Estimates from a network trained on simulations for materials that may not exist

When Li4NiGa2 (space group R-3m) is calculated with ML-r2SCAN (remark: probably metallic, and in good metals electrons carry most of the heat), the minimum lattice thermal conductivity is 0.99 W/m·K.
We ran ML-r2SCAN on Sc<sub>6</sub>Ti<sub>9</sub>Te<sub>2</sub>Rh (space group P-62m) (remark: probably metallic, and in good metals electrons carry most of the heat) and found that its minimum lattice thermal conductivity is 0.90 W/m·K.
When C<sub>2</sub>H<sub>6</sub>OI<sub>2</sub> (space group P-1) is calculated with ML-r2SCAN+rVV10 shifted to the HSE06 gap, the long-wavelength birefringence is 0.57.
When Y<sub>2</sub>RhNbO<sub>7</sub> (space group Imma) (evaluated at temperature T = 300 K) is calculated with ML-r2SCAN, the lattice thermal conductivity is 4.0 W/m·K.
We ran ML-r2SCAN on Ca<sub>3</sub>Ni<sub>5</sub>Ge<sub>4</sub>Pd<sub>4</sub> (space group Cmcm) and found that its intensity reflection coefficient at 633 nm is 60.0 %.
When Sr<sub>7</sub>Al<sub>6</sub>TeSe<sub>2</sub>O<sub>21</sub> (space group P1) is calculated with ML-r2SCAN, the Debye temperature from the mean phonon frequency is 711 K.
We ran ML-r2SCAN+rVV10 on Ca<sub>15</sub>TaTe<sub>16</sub> (space group Im-3m) and found that its E<sub>coh</sub> per atom is 4.26 eV per atom.
We ran ML-HSE06 on Sr<sub>2</sub>Li<sub>9</sub>Ca<sub>9</sub>Yb<sub>3</sub>Bi<sub>7</sub>As<sub>6</sub> (space group P-1) and found that its predicted minimum direct band gap with spin-orbit coupling is 0.72 eV.
When Sc<sub>2</sub>ZrRu<sub>5</sub>B<sub>2</sub> (space group P4/mbm) is calculated with ML-r2SCAN, the reflectance at the dip is 41.1 %.
When Mg<sub>6</sub>Ni<sub>2</sub>Rh (space group Immm) is calculated with ML-r2SCAN, the highest plasma frequency ω<sub>p</sub> in any direction is 4.07 eV.
We ran ML-HSE06 on GdWB<sub>4</sub>(010) surface (space group Pbam) (from the bulk band edges) and found that its E<sub>vac</sub> − E<sub>CBM</sub> is 3.62 eV.
When SiTl (space group Pm-3m) is calculated with ML-r2SCAN, the DOS at the Fermi level is 0.508 per eV per atom.